ML estimates for known or invented materials

formula  method  remark  CBO (LaGaO3 − BiAl0.75Ga0.25O3) [eV]
BiAlxGa1−xO3 (x = 0.75)–LaGaO3 heterointerface on LaScO3(001)  an ML model of a dielectric-dependent hybrid with spin–orbit coupling  this method failed a lab check  1.77